Estimated by a model fitted to DFT

* alpha-GaN, nearest-neighbour pair of Cd at a site normally held by Ga and Cu on the Ga sublattice: surrogate HSE06 neutral-state association energy 0.41 eV
* alpha-Al2O3 [R-3c], C-on-O substitution immediately neighbouring an extra K atom between lattice sites: ML-predicted HSE06 defect-pair binding energy for C_O(+6) + K_i(+1) → C_O–K_i(+7) -1.8 eV
* monoclinic HfO2 [P21/c], Ba on the Hf site next to substitutional P on the O sublattice: estimated HSE06 binding energy (positive if they attract) (Ba_Hf(-2) + P_O(-1) → Ba_Hf–P_O(-3)) -0.21 eV